Mg<sub>18</sub>GeSe<sub>6</sub>S<sub>13</sub> in No. 1 by ML-DFT-r2SCAN -> optical dielectric constant calculated with r2SCAN 4.5
YAg3Sc2S6 in C2/m by ML-DFT-r2SCAN -> optical permittivity ε<sub>opt</sub> 7.3
MgBeSn2As4 in I-4 by ML-DFT-r2SCAN -> optical dielectric constant calculated with r2SCAN 11
BeGa2Hg3P6 in C2/c by ML-DFT-HSE06 -> optical permittivity ε<sub>opt</sub> 12
Sn<sub>7</sub>TeSeO<sub>15</sub> in No. 137 by ML-DFT-HSE06 -> optical permittivity ε<sub>opt</sub> 4.5
SrCoMo<sub>2</sub>P<sub>3</sub>O<sub>16</sub> in No. 4 by ML-DFT-HSE06 -> optical permittivity ε<sub>opt</sub> 3.4
Ca<sub>7</sub>Cd(O<sub>2</sub>)<sub>8</sub> in No. 1 by ML-DFT-HSE06 -> optical permittivity ε<sub>opt</sub> 3.0
AgAlCr4S8 in F-43m by ML-DFT-HSE06 -> optical permittivity ε<sub>opt</sub> 7.6